| crystal | space group | case | theory | remark | result |
|---|---|---|---|---|---|
| hexagonal Y5Ge3 | P63/mcm | (0001) facet | ML-r2SCAN | - | tensile surface stress averaged over directions 0.31 N/m |
| CaSn3Te4 | Cmmm | - | ML-r2SCAN+rVV10 | - | electron mass (along c) 0.146 m_e |
| orthorhombic SmMgMn | Cmcm | - | ML-r2SCAN | - | density 5.32 g/cm³ |
| orthorhombic strontium thioaluminate | Fddd | - | ML-r2SCAN | - | distance to the next valence band 0.004 eV |
| cubic Pt12GaSn3 | Pm-3m | - | ML-r2SCAN | - | absorption of a small sphere in water (400 to 700 nm) 8.68 μm²/μm³ |
| monoclinic Hf2Se5 | C2/m | Nb_Hf | ML-r2SCAN+rVV10 with HSE06 band edges | further charges may be stable | transition level below conduction band (+1/0) 0.61 eV |
| hexagonal YMgZn | P-62m | - | ML-r2SCAN | - | interband ε2 (5 eV) 5.86 |
| hexagonal La3MnAlS7 | P63 | - | ML-r2SCAN and HSE06 | - | strongest infrared line 209 cm-1 |